ML-r2SCAN+rVV10 predicts that BaLaRh [R-3m, #166] has a wavelength of the dip in R(λ) of 599 nm.

ML-r²SCAN predicts that Sr4RhBi [C2/c] has a wavelength of the dip in R(λ) of 507 nm.